A fitted model's guesses for possibly hypothetical materials

Calculations on FeCa2SbO6 (space group No. 14) with ML-r2SCAN+U and HSE06 yield a static dielectric constant ε0 of 18.9.
Calculations on VNbTi3SiO13 (space group No. 11) with ML-r2SCAN yield a static dielectric constant ε0 of 37.6.
Calculations on SnSrP2O8 (space group No. 12) with ML-r2SCAN yield a static dielectric constant ε0 of 9.4.
With ML-r2SCAN, we obtain for Cs2CdAuIF10 (space group C2/m) a static dielectric constant ε0 of 6.46.
With ML-r2SCAN, we obtain for Al2SrAs2 (space group No. 10) a static dielectric constant ε0 of 14.4.
With ML-r2SCAN and r2SCAN+rVV10, we obtain for TlAs3F2 (space group No. 164) a static dielectric constant ε0 of 13.3.
With ML-r2SCANh, we obtain for Sn8PtCa7O24 (space group No. 99) a static dielectric constant ε0 of 16.6.
Calculations on SrCaMgBi2 (space group Cmc21) with ML-r2SCAN and r2SCAN+rVV10 yield a static dielectric constant ε0 of 18.2.
Calculations on Ti4Mg10Ca5O24 (space group No. 164) with ML-r2SCAN+U and HSE06 yield a static dielectric constant ε0 of 12.9.
With ML-HSE06, we obtain for sodium ditungstate (space group No. 46) a static dielectric constant ε0 of 32.2.
Calculations on Y2SnFeO6 (space group P21/c) with ML-r2SCAN+U and HSE06 yield a static dielectric constant ε0 of 17.6.
With ML-HSE06, we obtain for AlBe2O2N (space group No. 36) a static dielectric constant ε0 of 7.8.